compound & space group & system & method & remark & result \\
\hline
P4/mmm TiAl(001) on Pnma GeSe(100) & - & - & ML-r2SCAN+rVV10 & this method failed a lab check & work of separation W_sep 3.07 J/m² \\
single-layer MoTe₂ on a VS₂ electrode & - & - & ML-r2SCAN+rVV10 & - & ideal work of separation (unrelaxed) 0.35 J/m² \\
cubic Co₂V₄C & Fd3̄m, no. 227 & Co and V on each other's sites, charge: 0 & ML-DFT (r2SCAN) & - & defect formation energy E_form of a closely spaced antisite pair 1.05 eV \\
amorphous Zn66In30W4 oxide & - & - & ML-r2SCAN+rVV10 & a learned potential made the glass & ρ 6.21 g/cm^3 \\
CaSr2Cu2Rh7 & R-3m & - & ML-DFT (r2SCAN) & - & bulk modulus K 133 GPa \\
monoclinic Sn₄LiK₃Se₆ & C2/c, no. 15 & - & ML-optB86b-vdW & - & formation energy -0.80 eV atom⁻¹ \\
monoclinic Al₂Sr₃S₆ & C2/c, no. 15 & Al-on-S antisite defect & ML-hybrid DFT (HSE06) & further charges may be stable & (0/-) defect level above the top of the valence band 2.78 eV \\
(150) WAlB MAB phase surface & - & - & ML-DFT (r2SCAN) & - & E_vac − EF 4.57 eV \\